Compound & Space group & Method & Formation energy per atom [eV/atom] \\
\hline
Mg2BiSb2Te6O2 & P-1 & ML-r²SCAN & -0.89 \\